Estimated by a model fitted to DFT

compound & space group & system & method & migration barrier [eV] \\
\hline
tetragonal ZrO2 & P4_2/nmc, no. 137 & C hopping between interstitial positions, charge state +4 & estimated DFT-r2SCAN & 1.54 \\